These calculated values have been blurred a little, so none is exact

approximate HSE06 run on B1 MgO, nearest-neighbour pair of substitutional Na on the Mg site and the Al_Mg substitutional defect finished: association energy for Al_Mg(+1) + Na_Mg(-1) → Al_Mg–Na_Mg(0) = 0.42 eV
approximate HSE06 run on β-Si3N4, P on Si's site next to a vacancy of Si (remark: the host may rearrange around P_Si–v_Si(0); P_Si–v_Si can rearrange into a lower defect; v_Si can rearrange into a lower defect) finished: binding energy for P_Si(+1) + v_Si(-1) → P_Si–v_Si(0) = 1.17 eV
approximate HSE06 run on monoclinic HfO2, nearest-neighbor pair of an extra, interstitial F atom and Ti on the Hf site (remark: the host may rearrange around Ti_Hf–F_i(0); Ti_Hf–F_i can rearrange into a lower defect; the host may rearrange around F_i(0); F_i can rearrange into a lower defect) finished: fixed-charge binding energy for Ti_Hf(0) + F_i(0) → Ti_Hf–F_i(0) = 0.49 eV
approximate HSE06 run on α-Al2O3, Ca at an Al site paired with Ca at an Al site finished: binding energy for Ca_Al(-1) + Ca_Al(0) → Ca_Al–Ca_Al(-1) = 0.22 eV
approximate HSE06 run on silicon, 1NN complex of the Bi_Si substitutional defect with Au substituting for Si finished: stabilization energy of the pair in Au_Si(-1) + Bi_Si(+1) → Au_Si–Bi_Si(0) = 1.14 eV
approximate HSE06 run on diamond-cubic Ge (Fd-3m), single Sb atom replacing Ge with substitutional C on the Ge site as its nearest neighbour finished: binding energy with pair and constituents neutral = 0.2 eV
approximate HSE06 run on hexagonal La2O3, Ge replacing a La atom next to a V_La vacancy (remark: Ge_La–v_La can rearrange into a lower defect) finished: binding energy of the complex formed via Ge_La(+1) + v_La(-3) → Ge_La–v_La(-2) = 0.75 eV
approximate HSE06 run on crystalline InGaZnO4, with Ga and Zn ordered in rows, N on O's site next to Sn on In's site finished: binding energy (attraction positive) for N_O(-1) + Sn_In(+1) → N_O–Sn_In(0) = 0.07 eV